Sr2AgAs (Amm2)
functional: ML-r²SCAN+rVV10
13 component of the elastic stiffness tensor in Voigt notation: 23 GPa

Y2Ir3PtLa4 (P-4m2)
functional: ML-r2SCAN
luminous transmittance of a 10 nm thick film: 29.6 %

Na2LiBiBr6 (R3)
functional: ML-r²SCAN+rVV10 shifted to the HSE06 gap
birefringence at 589 nm: 0.0151

Ba3Ge2O2 (C2/m)
functional: ML-r²SCAN+rVV10
12 component of the elastic stiffness tensor in Voigt notation: 29 GPa

nickel(111) deposited on tantalum hemicarbide (01−12)
functional: ML-r²SCAN+rVV10
metal–substrate distance: 1.77 angstrom

Zn3P11 (Cm)
functional: ML-r2SCAN
max. longitudinal piezo voltage constant g: 19 mV m/N

sodium lanthanum sulfide (R-3m)
functional: ML-r2SCAN
mh* (ab plane): 2.31 m_0

Ba2SrCuMn2F14 (Fdd2)
functional: ML-r²SCAN+U
energy of the next same-spin conduction band above the lowest conduction band: 0.00 eV

P-3m1 Nd2O2Se(01-11) on Cm ScAl3N4(010) [wurtzite (11-20)]
functional: ML-r²SCAN+rVV10
shortest distance across the interface: 1.81 angstrom

KCoTi2O6 (P-31m)
functional: ML-r²SCAN+U
maximum on-site magnetic moment: 2.01 μ_B

Ni3(BO3)(OH)3 (P63/m)
functional: ML-r2SCAN
Debye temperature: 561 K

WP2Se7 (P1)
functional: ML-r²SCAN+rVV10
E_coh per atom: 3.61 eV per atom